Approximate values from a learned model for real and hypothetical materials.

* GaInZn3O6 in R3m, hydrogen interstitial defect, in the growth regime where the defect forms most readily: ML-r²SCAN with HSE06 band edges (remark: further charges may be stable) formation energy with Fermi level at valence band top (charge 0) 1.48 eV
* GeS2O6 in P21/c, carbon-on-oxygen substitution, in the growth regime where the defect forms most readily: ML-r²SCAN with HSE06 band edges (remark: further charges may be stable) formation energy with Fermi level at valence band top (charge 0) 5.38 eV
* Ba2As4Ge5 in Cmcm, boron-on-germanium substitution, in the growth regime where the defect forms most readily: ML-r²SCAN with HSE06 band edges (remark: further charges may be stable) formation energy with Fermi level at valence band top (charge 0) 1.84 eV
* Sr3BaO4 in Cmmm, lanthanum-on-strontium substitution, in the growth regime where the defect forms most readily: ML-r²SCAN with HSE06 band edges (remark: further charges may be stable) formation energy with Fermi level at valence band top (charge 0) 0.33 eV